Q: What does ML-r²SCAN give for Sm8Zn4In3Ni7 (P6_3mc, hexagonal)?
A: The plasma energy ħω_p is 1.9 eV.

Q: What does ML-r²SCAN give for La6Zr2PdRu (Fm-3m)?
A: The plasma energy ħω_p is 3.4 eV.